Neural-network predictions for materials that may not exist (not simulated directly)

1. Lu3N6Re (Cmc2_1, orthorhombic), neutral N vacancy defect (VN): ML-DFT (r2SCAN) total magnetic moment difference (cell with one vacancy minus perfect cell) 0.988 μ_B